Estimates for ideal, clean interfaces

With ML-predicted r2SCAN+rVV10, we obtain for P4/mmm CuAu(110) on I4/mcm Hf2Ge(211) an interfacial work of separation of 3.3 J/m^2.
Calculations on a film of rock-salt ThSe(100) on hexagonal SrP(101̄0) with ML-predicted r2SCAN+rVV10 (remark: this method failed a lab check: work of separation) yield an interfacial work of separation of 1 J/m^2.
Calculations on a film of tetragonal Pr₂O₂Te(101) on orthorhombic GeSe(100) with ML-predicted r2SCAN+rVV10 yield an interfacial work of separation of 0.5 J/m^2.
Calculations on a film of cubic HoTl(100) on orthorhombic Ca₃AsN(100) with ML-predicted r2SCAN+rVV10 (remark: this method failed a lab check: work of separation) yield an interfacial work of separation of 1.7 J/m^2.